According to ML-r²SCAN, a W3Si gate on a-HfO2 (remark: a learned potential made the glass) has a work of separation with slabs frozen at the interface geometry of 2.08 J/m2.
At the ML-r²SCAN level, a Co3Zr gate on a-SiO2 (remark: a learned potential made the glass) shows a work of separation with slabs frozen at the interface geometry of 1.90 J/m2.
According to ML-PBEsol, the (321) surface of Mo3Sb (Pm-3n) has an electron work function of 4.24 eV.
At the ML-r²SCAN level, strontium gallate (No. 12) shows a predicted bandgap energy of 3.58 eV.
At the ML-HSE06 level, an interstitial H atom (H_i) in CaGdCuS3 (No. 63) (remark: further charges may be stable) shows an acceptor level (−/0) above Ev of 1.67 eV.
At the ML-DD-RSH-CAM level, a Nd-for-Cd substitution (Nd_Cd) in Cu2CdSiTe2Se2 (No. 42) (remark: further charges may be stable; 4f levels left out) shows an acceptor level (−/0) above Ev of 1.47 eV.
According to ML-r²SCAN, a-Si0.71B0.29O1.349N0.337 (remark: a learned potential made the glass) has a static dielectric constant of 4.29.
According to ML-r²SCAN, the dilute limit of Si doping in hafnium (No. 194) has an enthalpy of solution from the pure element of -0.59 eV.
At the ML-r²SCAN level, Sr3H2Br4 (R-3) shows a valence-band hole effective mass of 5.0 mₑ.
According to ML-r²SCAN+rVV10, Rh (111)/1L GeSe has an unrelaxed interfacial cleavage energy of 2.42 J/m2.
According to an ML model of the study of adsorption in HSE06+D4 (starting from r²SCAN's structures), a (101)-oriented surface of Rh2Be2Ga (No. 139) has a CO adsorption energy (HSE06+D4) of -1.93 eV.
According to ML-HSE06, on the structure from r²SCAN+U, NbV2InO6 (No. 1) has a high-frequency dielectric constant ε∞ of 5.77.
According to ML-HSE06 + SOC, the In0.4375Al0.125Ga0.4375P/Al0.3125Ga0.6875As0.75Sb0.25 heterojunction, strained to GaAs (110) (remark: this method failed a lab check) has a conduction-band offset (Al0.3125Ga0.6875As0.75Sb0.25 minus In0.4375Al0.125Ga0.4375P) of -0.04 eV.
At the ML model of a dielectric-dependent hybrid + SOC level, the Pb0.5Ba0.5ZrO3/Ba0.5Sr0.5Hf0.25Sn0.75O3 heterojunction, strained to Ba0.5Pb0.5HfO3 (001) (remark: this method failed a lab check) shows a valence-band offset (Ba0.5Pb0.5ZrO3 minus Ba0.5Sr0.5Hf0.25Sn0.75O3) of 1.02 eV.
At the ML-r²SCAN with HSE06's shift level, amorphous Al68Mo32 oxynitride with 36% N (remark: a learned potential made the glass; this method failed a lab check) shows a predicted optical band gap Eg from the Tauc plot of 3.38 eV.
At the ML-r²SCAN+rVV10 level, the Hf-ended SrHfO3 (101) (orthorhombic perovskite structure)–Ga (010) interface (remark: this method failed a lab check) shows a W_sep of 1.09 J/m2.
According to ML-r²SCAN, Heusler Rh2HfAl has an electrical resistivity at 300 K of 29.7 micro-ohm cm.
According to ML-RPBE, a (100)-oriented surface of PtAsLa (No. 198) has a hydrogen adsorption energy calculated with the RPBE functional of -0.21 eV.
According to ML-r²SCAN+rVV10, C14H13Ag2NO5P2 (P-1) has an average electron effective mass of 4.8 mₑ.
At the ML-r²SCAN level, the (11-21) surface of MnCo5 (P-62m) shows a γ_surf of 2.29 J/m2.
At the ML-r²SCAN+rVV10 with HSE06 band edges level, a Cl-for-S substitution (Cl_S) in copper tungsten sulfide (No. 121) (remark: further charges may be stable) shows a donor level (0/+) above Ev of 1.32 eV.
At the ML-r²SCAN level, a (011)-oriented surface of reedmergnerite (NaSi3BO8) shows a γ_surf of 1.08 J/m2.
At the ML-r²SCAN with HSE06 band edges level, Zr2Ni on top of ZnS (001) (remark: this method failed a lab check) shows an n-type Schottky barrier height of 1.02 eV.
At the ML-r²SCAN level, BaIrAs2 (No. 12) shows a predicted bandgap energy of 0.00 eV.